{"formula": "Na impurity in Ag at T = 550 K", "xc": "ML-r²SCAN", "ΔG_seg at grain boundaries [eV]": -0.26}
{"formula": "Ta impurity in Al at T = 450 K", "xc": "ML-r²SCAN", "ΔG_seg at grain boundaries [eV]": -0.32}
{"formula": "O impurity in Mo at T = 750 K", "xc": "ML-r²SCAN", "ΔG_seg at grain boundaries [eV]": -2.65}
{"formula": "O impurity in Mo at T = 850 K", "xc": "ML-r²SCAN", "ΔG_seg at grain boundaries [eV]": -2.63}
{"formula": "Mn impurity in Ir at T = 500 K", "xc": "ML-r²SCAN", "ΔG_seg at grain boundaries [eV]": -0.17}
{"formula": "Tl impurity in Rh at T = 800 K", "xc": "ML-r²SCAN", "ΔG_seg at grain boundaries [eV]": -0.79}
{"formula": "Sb in hcp Co at 500 K", "xc": "ML-r²SCAN", "ΔG_seg at grain boundaries [eV]": -0.61}
{"formula": "Hg impurity in W at T = 400 K", "xc": "ML-r²SCAN", "ΔG_seg at grain boundaries [eV]": -1.79}
{"formula": "Au in Cu at 500 K", "xc": "ML-r²SCAN", "ΔG_seg at grain boundaries [eV]": -0.33}
{"formula": "Rh impurity in Cu at T = 900 K", "xc": "ML-r²SCAN", "ΔG_seg at grain boundaries [eV]": -0.13}
{"formula": "Mn impurity in Ir at T = 400 K", "xc": "ML-r²SCAN", "ΔG_seg at grain boundaries [eV]": -0.19}
{"formula": "Nb impurity in Pt at T = 700 K", "xc": "ML-r²SCAN", "ΔG_seg at grain boundaries [eV]": -0.06}
{"formula": "K impurity in Pd at T = 900 K", "xc": "ML-r²SCAN", "ΔG_seg at grain boundaries [eV]": -0.90}
{"formula": "S impurity in Ir at T = 600 K", "xc": "ML-r²SCAN", "ΔG_seg at grain boundaries [eV]": -1.87}
{"formula": "Tl in Rh at 900 K", "xc": "ML-r²SCAN", "ΔG_seg at grain boundaries [eV]": -0.78}
{"formula": "H impurity in Ni at T = 800 K", "xc": "ML-r²SCAN", "ΔG_seg at grain boundaries [eV]": -0.27}
{"formula": "In impurity in Ti at T = 600 K", "xc": "ML-r²SCAN", "ΔG_seg at grain boundaries [eV]": -0.23}
{"formula": "La impurity in Co at T = 450 K", "xc": "ML-r²SCAN", "ΔG_seg at grain boundaries [eV]": -1.98}
{"formula": "Ru solute in hcp Co at 600 K", "xc": "ML-r²SCAN", "ΔG_seg at grain boundaries [eV]": -0.20}
{"formula": "F in Pt at 750 K", "xc": "ML-r²SCAN", "ΔG_seg at grain boundaries [eV]": -0.60}
{"formula": "Se solute in hcp Co at 650 K", "xc": "ML-r²SCAN", "ΔG_seg at grain boundaries [eV]": -0.71}
{"formula": "Cd impurity in Al at T = 400 K", "xc": "ML-r²SCAN", "ΔG_seg at grain boundaries [eV]": -0.40}
{"formula": "Cd in Au at 600 K", "xc": "ML-r²SCAN", "ΔG_seg at grain boundaries [eV]": -0.23}
{"formula": "Tc impurity in Cu at T = 800 K", "xc": "ML-r²SCAN", "ΔG_seg at grain boundaries [eV]": -0.29}